To the reader: each result here is what a machine-learned model estimates the named functional would give, not a calculation or measurement. Some random noise has been added.

The predicted pair dissociation energy (energy needed to split the neutral pair into isolated neutral defects) for B at an interstitial site with a single S atom replacing Si as its nearest neighbour in SiGe, ordered as zinc blende (the real alloy is random), using estimated HSE06, is about 2.6 eV.
The estimated r2SCAN value of the segregation energy (minimum dopant energy over interface sites minus its energy within the semiconductor) for a single Cl interstitial in the interfacial region of PdGe (MnP type)/Si(001) (remark: an idealized interface) is -1.83 eV.
This section concerns the Ru_Ge substitutional defect with substitutional Sb as its nearest neighbour in Ge (Fd-3m), whose neutral-state binding energy in estimated HSE06 is 1.31 eV.
With estimated HSE06, the neutral binding energy (referenced to the two isolated neutral defects, positive if pairing is favoured) for Se substituting for N in the first coordination shell of a single In atom replacing Si in β-Si3N4 is about 5.13 eV.
What does estimated HSE06 give for the neutral binding energy (referenced to the two isolated neutral defects, positive if pairing is favoured) of 4H-SiC with the Br_C substitutional defect sitting right next to a single Sc interstitial? about -0.2 eV.
Here the relaxed work of separation (impurity left on the energetically preferred surface) for the Cu(111)/LaScO3(100) (orthorhombic perovskite structure) stack with 5.1 atoms/nm² of C between the layers (remark: not checked against measurements) is given by estimated r2SCAN as 0.95 J/m².
